Crystal, Symmetry, Method, Result
TlRhS3, I41/amd, ML-r2SCAN, energy of formation -0.42 eV per atom
Ta4IrN3, Imma, "ML-r2SCAN, quasi-harmonic to first order", mean linear thermal expansion at 300 K by r2SCAN 5.8 10⁻⁶/K